# Values estimated by a neural network (not calculations)

| compound | space group | functional | remark | result |
|---|---|---|---|---|
| amorphous Ge55Te37Ga8 | - | ML-r2SCAN+D3 | a learned potential made the glass | formation energy per atom (ΔEf) 0.00 eV/atom |
| GaAs/GaAs on GaAs(001) | - | ML-HSE06 + spin-orbit coupling | this method failed a lab check | ΔEc (second layer relative to the first layer) 0.00 eV |
| orthorhombic Hf2Zn3(331) slab | No. 43 | ML-r2SCAN | - | surface formation energy 1.88 J/m2 |
| orthorhombic Na2S3 (disodium trisulfide) | No. 36 | ML-r2SCAN and r2SCAN+rVV10 | - | low-frequency dielectric constant 8.3 |
| cubic BaMg3Ni | No. 221 | ML-r2SCAN | - | ΔEf -0.04 eV/atom |
| orthorhombic Mg2AlAgSeS3 | No. 31 | ML-r2SCAN+rVV10 | - | incompressibility 62 GPa |
| a-(PbO)0.824(Al2O3)0.176 | - | ML-r2SCAN+rVV10 | a learned potential made the glass | tensile modulus 40.1 GPa |
| AlAs0.0625P0.6875Sb0.25–Ge heterointerface grown on Ge(110) | - | ML-HSE06 + spin-orbit coupling | this method failed a lab check | ΔEv (first layer relative to the second layer) -1.02 eV |
| ZrVSi/GaAs(001) Schottky junction | - | ML-r2SCAN with HSE06 band edges | this method failed a lab check | n-type SBH 0.54 eV |
| Al0.4375Ga0.5625P0.8125Sb0.1875–In0.0625Al0.875Ga0.0625P heterointerface grown on GaP(001) | - | ML-HSE06 + spin-orbit coupling | this method failed a lab check | ΔEv (first layer relative to the second layer) 0.90 eV |
| Sc4C3(100) (I-43d)/Al2O3(0001) (R-3c) heterostructure | - | ML-r2SCAN+rVV10 with HSE06 band edges | - | ΔEv (film relative to the substrate) 5.38 eV |
| F-43m InSb(110) on F-43m CdSe(110) | - | ML-r2SCAN+rVV10 | this method failed a lab check | work of separation per unit area 0.89 J/m2 |
| PdNi2F12 | P-1 | ML-r2SCAN+rVV10 | - | incompressibility 34.3 GPa |
| orthorhombic BaBi(SeO3)2Cl | No. 36 | ML-r2SCAN | - | low-frequency dielectric constant 19.5 |
| tetragonal LaTi2Ge2(101) slab | No. 139 | ML-r2SCAN | - | electron work function 3.41 eV |
| trigonal Co3Zn4 | No. 164 | ML-r2SCAN | - | plasma frequency ωp 5.83 eV |